Values estimated by a neural network for possibly hypothetical materials (not first-principles results):

| crystal | space group | case | functional | remark | result |
|---|---|---|---|---|---|
| Cu8Ga3Sr3 | No. 71 | - | ML-r²SCAN | - | energy of formation -0.14 eV per atom |
| CuLaZn | No. 189 | (21-31) face | ML-r²SCAN | - | surface energy 1.07 J/m² |
| Zr5Te4(100) (I4/m)/Bi2Al4O9(100) (Pbam) interface | - | - | ML-r2SCAN+rVV10 with HSE06 band edges | this method failed a lab check | electron barrier 1.21 eV |
| Ag2GeMgSe4 | No. 82 | at a temperature of 300 K | ML-r2SCAN+rVV10 | - | isotopically pure lattice thermal conductivity 0.43 W/(m K) |
| amorphous Tm0.7Si0.3O1.65 on Ge | - | - | ML-r2SCAN with hybrid band edges | a learned potential made the glass; this method failed a lab check; 4f levels left out | electron barrier 3.17 eV |
| amorphous Sb78Mg16Ga6 oxide | - | - | ML-r2SCAN+rVV10 | a learned potential made the glass | formation energy -1.69 eV/atom |
| Se2Si | No. 72 | antimony at the selenium position | ML-r2SCAN+rVV10 with HSE06 band edges | further charges may be stable | transition level above valence band (+1/0) 0.69 eV |
| Cs2H9Mg3Rb | No. 166 | - | ML-HSE06 | - | predicted band gap 3.83 eV |
| AlIrS2 | No. 156 | magnesium at the aluminum position | ML-DD-RSH-CAM | further charges may be stable | transition level above valence band (0/-1) 0.23 eV |
| Au2ScZn3 | No. 191 | - | ML-r²SCAN | - | plasma frequency 5.27 eV |
| cadmium sulfide/Al0.4375Ga0.5625As0.3125Sb0.6875 grown on GaSb(001) | - | - | ML-HSE06 + SOC | this method failed a lab check | electron barrier from the first layer into the second 0.74 eV |
| C3La4 | No. 220 | - | ML-G0W0 with spin-orbit coupling | - | predicted band gap 0.69 eV |